ML-r2SCAN+rVV10 predicts that monolayer MoTe2 on ZrTe2 has an unrelaxed W_sep of 0.3 J/m². ML-r2SCAN+rVV10 gives the 1L-MoSSe (Se side down)/TiS2 interface an unrelaxed W_sep of 0.3 J/m². ML-r2SCAN+rVV10 gives the 1L-MoSi2N4/Ta2Se interface an unrelaxed W_sep of 0.3 J/m². ML-r2SCAN+rVV10 predicts that the 1L-PbI2/Bi(01-12) interface has an unrelaxed W_sep of 0.2 J/m². ML-r2SCAN+rVV10 gives the 1L-MoSe2/CoSi2(110) interface an unrelaxed W_sep of 0.7 J/m². ML-r2SCAN+rVV10 predicts that monolayer h-BN on Cu3Au(111) has an unrelaxed W_sep of 0.4 J/m². ML-r2SCAN+rVV10 gives the 1L-WSSe (S side down)/Ag(100) interface an unrelaxed W_sep of 0.7 J/m². ML-r2SCAN+rVV10 predicts that the 1L-Bi2Se3/Bi(0001) interface has an unrelaxed W_sep of 0.3 J/m². ML-r2SCAN+rVV10 predicts that monolayer α-In2Se3 (tetrahedral In down) on Hf(0001) has an unrelaxed W_sep of 5.6 J/m². ML-r2SCAN+rVV10 gives monolayer Bi2Se3 on Tl(0001) an unrelaxed W_sep of 0.5 J/m². ML-r2SCAN+rVV10 predicts that the 1L-ZrS2/Pd(111) interface has an unrelaxed W_sep of 1.6 J/m². ML-r2SCAN+rVV10 predicts that the 1L-antimonene/Re(0001) interface has an unrelaxed W_sep of 1.6 J/m².